None of the values below was calculated or measured; each is a machine-learned estimate of what the named method would yield. Some random noise has been added.

System: substitutional Ni on the Si site next to the Si monovacancy in 4H-SiC; functional: surrogate HSE06; binding energy (separated minus paired, all defects neutral): 0.9 eV.
Question: For the 1NN complex of interstitial Zn with Sr occupying one Zr site in ZrO2, what is the binding energy (neutral pair relative to its separate neutral parts, positive if bound) in surrogate HSE06? Answer: 5.1 eV.
In surrogate r2SCAN, the separation energy per unit area (after relaxation, impurity kept on the side that minimizes the energy) associated with the RuAl(110)-on-ZrO2(111) (baddeleyite structure) interface carrying 1.0e15 Mn atoms per square centimetre (remark: not checked against measurements) is 2.20 J/m².
We report the surrogate r2SCAN+rVV10 separation energy per unit area (after relaxation, impurity kept on the side that minimizes the energy) for Ir(001) bonded to Al2O3(100) (β-gallia structure) with N at 1/4 monolayer coverage in between (remark: this method failed a lab check: a work of adhesion's change between two substrates) as 0.8 J/m2.
For interstitial Sc at the Si(110) face beneath a layer of TaNi2Ga (remark: an idealized interface), the dopant segregation energy (best interface site relative to the semiconductor interior, negative if the interface is preferred) at the surrogate r2SCAN level of theory is -2.74 eV.
Surrogate r2SCAN+rVV10 puts the relaxed adhesion energy (work per area to split the interface, minimized over which surface keeps the impurity) for Cd(0001) in contact with TiO2-ended BaTiO3(001) (cubic perovskite structure) across an interface containing S at a coverage of 0.92 ML (remark: this method failed a lab check: a work of adhesion's change between two substrates) at 0.5 J/m².
